| formula | theory | ρ_mass [g/cm3] |
|---|---|---|
| amorphous Ge₀.₅₂Y₀.₄₈O₀.₉₅₅N₀.₅₃₇ | an ML model of a learned potential | 4.73 |
| amorphous Si60Ta32Sc8 oxynitride with 30% N | an ML model of a learned potential | 4.47 |
| amorphous Si63Al33Y4 oxynitride with 37% N | an ML model of a learned potential | 2.86 |
| amorphous Si₃₃Se₄₆S₂₁ | an ML model of a learned potential | 2.61 |
| amorphous Ga₁₃Ge₂₈Se₅₉ | an ML model of a learned potential | 4.53 |
| amorphous Ge₂₆Sb₅Se₆₉ | an ML model of a learned potential | 4.06 |
| amorphous Ge₁₃Sb₂₅Te₁₇S₄₅ | an ML model of a learned potential | 4.17 |
| amorphous (Y₂O₃)₀.₃₁₆(SiO₂)₀.₅₅₃(TiO₂)₀.₁₃₂ | an ML model of a learned potential | 3.92 |
| amorphous (SiO₂)₀.₆₈₄(Ta₂O₅)₀.₃₁₆ | an ML model of a learned potential | 4.42 |
| amorphous Si₀.₈₁Mg₀.₁₉O₀.₉₆₂N₀.₅₆₅ | an ML model of a learned potential | 2.67 |
| amorphous Si45La42Sr13 oxide | an ML model of a learned potential | 4.53 |
| amorphous Ga₂₈Si₃Sb₃Se₆₆ | an ML model of a learned potential | 4.47 |
| amorphous (SiO₂)₀.₈₁(La₂O₃)₀.₁₉ | an ML model of a learned potential | 3.63 |
| amorphous Sc86Ta14 oxynitride with 29% N | an ML model of a learned potential | 4.70 |
| amorphous Al53Ta37As5La5 oxide | an ML model of a learned potential | 5.23 |
| amorphous Mg48Ti33Si19 oxide | an ML model of a learned potential | 3.38 |
| amorphous Mg55Si40Ti5 oxide | an ML model of a learned potential | 2.73 |
| amorphous Si₀.₆Al₀.₄O₁.₃₃₂N₀.₃₁₂ | an ML model of a learned potential | 2.62 |
| amorphous Sr44As39Zr17 oxide | an ML model of a learned potential | 4.37 |
| amorphous Ga₉As₁₇Sb₄S₇₀ | an ML model of a learned potential | 2.92 |
| amorphous Ge₃₂Sb₇Te₄₈S₁₃ | an ML model of a learned potential | 5.06 |
| amorphous As44Si12Se28S16 | an ML model of a learned potential | 3.53 |
| amorphous S60Sc40 oxynitride with 14% N | an ML model of a learned potential | 3.31 |
| amorphous Si86La14 oxynitride with 9% N | an ML model of a learned potential | 2.90 |
| amorphous Ga₂Si₈As₁₄Se₇₆ | an ML model of a learned potential | 3.93 |
| amorphous Al₀.₆₇Si₀.₃₃O₁.₃₈₂N₀.₁₈₈ | an ML model of a learned potential | 2.76 |
| amorphous Al₀.₄₄Mg₀.₃₉La₀.₁₇O₀.₇₃₆N₀.₃₇₉ | an ML model of a learned potential | 3.77 |
| amorphous Sb81Mg19 oxynitride with 32% N | an ML model of a learned potential | 4.96 |
| amorphous As18Sb25Ga14Te39Se4 | an ML model of a learned potential | 5.58 |
| amorphous Ti51Si40Sc9 oxynitride with 26% N | an ML model of a learned potential | 3.55 |
| amorphous (GeO₂)₀.₈₈₉(Al₂O₃)₀.₁₁₁ | an ML model of a learned potential | 3.13 |
| amorphous Mg61Al18Si16Ti5 oxide | an ML model of a learned potential | 2.89 |